Output of a DFT surrogate for real and hypothetical materials (not simulated directly)

Task: estimate the ML-r2SCANh result for La₄Ta₄Ti₃SnO₂₄ [P4/mmm].
Answer: magnetic moment 0.000 μB per atom